These calculated values have been blurred a little, so none is exact

HfO2 in P21/c, Ca on interstitial sites in the +2 charge state, monoclinic by approximate r2SCAN => hopping barrier for long-range diffusion (within the (-1 0 2) plane) 2.78 eV
hexagonal La2O3, Ge on the La sublattice directly beside one Hf atom in place of a host La atom by approximate HSE06 (remark: the host may rearrange around Ge_La–Hf_La(0)) => ε(+2/0) − E_V 3.55 eV
β-Ga2O3 in C2/m, C on O's site next to Li on Ga's site by approximate HSE06 (remark: C_O–Li_Ga(0) has rearranged away from the named sites) => binding energy of the neutral pair 4.18 eV
4H-SiC in P63mc, H at an interstitial site in the first coordination shell of Mg occupying one Si site by approximate HSE06 => defect-pair binding energy for Mg_Si(0) + H_i(+1) → Mg_Si–H_i(+1) 1.48 eV
rutile GeO2, first-neighbour pair formed by the N-on-O substitution and a single H interstitial by approximate HSE06 => +1/0 level relative to the VBM -0.02 eV
diamond cubic Si in Fd-3m, nearest-neighbor pair of a S_Si substitution and substitutional Al on the Si sublattice by approximate HSE06 => neutral complex dissociation energy 1.76 eV
quartz (SiO2) in P3221, Al substituting for Si as a nearest neighbour of one Mg atom in place of a host Si atom by approximate HSE06 => binding energy with the Fermi level at mid-gap -1.64 eV
zincite (ZnO), F_O substitutional defect paired with F substituting for O at nearest-neighbour distance by approximate HSE06 => pair binding energy for a Fermi level at mid-gap -0.3 eV
wurtzite GaN, complex of C at a N site and a C_N substitution by approximate HSE06 => ε(-1/-2) − E_V 1.37 eV
rhombohedral LaAlO3, missing oxygen atom by approximate HSE06 => distance of the +2/+1 level below the conduction band 2.2 eV
wurtzite AlN, C replacing a N atom by approximate HSE06 => transition level for 0/-1 relative to the VBM 1.95 eV
monoclinic ZrO2, Si_Zr substitution beside F on the O site by approximate HSE06 (remark: some electrons of Si_Zr(-2) may be the host's own) => complex binding energy with E_F at the conduction band's bottom 0.74 eV
HfZrO4 in Pc, 1NN complex of one Sr atom in place of a host Hf atom with the La_Hf substitutional defect, an ordered alloy by approximate HSE06 (remark: the host may rearrange around La_Hf–Sr_Hf(+1)) => energy of the +1/0 transition above the valence band top 0.74 eV
corundum (Al2O3), V_Al defect paired with one Si atom in place of a host Al atom at nearest-neighbour distance by approximate HSE06 (remark: Si_Al–v_Al(+2) can rearrange into a lower defect; the host may rearrange around Si_Al–v_Al(+2); Si_Al–v_Al can rearrange into a lower defect; the host may rearrange around v_Al(+1); v_Al can rearrange into a lower defect) => energy released by the reaction Si_Al(+1) + v_Al(+1) → Si_Al–v_Al(+2) 0.24 eV
germanium, B_Ge-F_i complex by approximate HSE06 => transition level for 0/-2 relative to the VBM 1.38 eV
periclase (MgO), 1NN complex of interstitial H with Ti at a site normally held by Mg by approximate HSE06 => binding energy when E_F lies at mid-gap -0.17 eV
cubic Y2O3, first-neighbour pair formed by the Si_Y substitutional defect and F on the O sublattice by approximate HSE06 => complex binding energy, F_O(0) + Si_Y(-1) → F_O–Si_Y(-1) 1.55 eV